Surrogate-model predictions for real and hypothetical materials (not calculations)

formula, symmetry, case, method, result
cubic Sn (elemental tin), Fm-3m, (111)-oriented surface, ML-RPBE, adsorption energy of S by RPBE 0.0 eV
hexagonal O₃RaSi, P6₃/mmc, (10-10)-oriented surface, ML-RPBE, adsorption energy of O by RPBE 2.7 eV
hexagonal HfPd₃, P6₃/mmc, (0001)-oriented surface, "ML-BEEF-vdW, on RPBE's structures", adsorption energy of CO by BEEF-vdW -1.0 eV
cubic CoMn₂Ti, F-43m, (100)-oriented surface, ML-RPBE, adsorption energy of CO by RPBE -2.2 eV
RbMg3VRh2O9, C2/c, (11-1) surface, an ML model of the study of adsorption in HSE06+D4 (starting from r2SCAN's structures), adsorption energy of OH by HSE06+D4 -0.1 eV
trigonal C₂NTi₃, P-3m1, (0001)-oriented surface, an ML model of the study of adsorption in HSE06+D4 (starting from r2SCAN's structures), adsorption energy of OH by HSE06+D4 -2.0 eV
monoclinic Ge₂Zr₅, C2/m, (001)-oriented surface, ML-RPBE, adsorption energy of O by RPBE -3.1 eV
monoclinic Nb₃O₂₆SbTi₈, P2/m, (11-4)-oriented surface, ML-RPBE, adsorption energy of NH by RPBE 1.6 eV